Neural-network predictions (not first-principles results)

Crystal & Space group & Case & Functional & Remark & Result \\
\hline
Ba4In2Te2S5 & P4/mbm & Te on S's site & ML-r2SCAN+rVV10 with HSE06 band edges & further charges may be stable & donor level (+/0) above E$_{v}$ 0.3 eV \\
NaRa16Ag7Sc8O32 & I4/mmm & (101) surface & ML-DFT-r2SCAN & - & γ$_{surf}$ 0.8 J/m² \\
Th$_{2}$Y$_{2}$SnSiC & C2/m & (100)-oriented surface & ML-DFT-r2SCAN & - & F adsorption energy (r2SCAN) -2.8 eV \\
MnFeTi(PO$_{4}$)$_{3}$ & R3c & (20$\bar{2}$5)-oriented surface & ML-r2SCAN+U & - & ionisation energy 7.2 eV \\
Sc$_{4}$MoN$_{4}$ & P4mm & - & ML-DFT-r2SCAN & - & average linear thermal expansion coefficient at 300 K 7 10⁻⁶/K \\
Ca$_{5}$Bi$_{2}$Se$_{2}$ & C2/m & (010)-oriented surface & ML-r2SCAN+rVV10 & - & γ$_{surf}$ 0.6 J/m² \\
Al & P6$_{3}$/mmc & dilute Sn solute & ML-DFT-r2SCAN & - & heat of solution with respect to the pure elemental solute 1.1 eV \\
amorphous Se30As11Sb4Te55 & - & - & ML-r2SCAN+rVV10 & a learned potential made the glass & density 5.3 g/cm^3 \\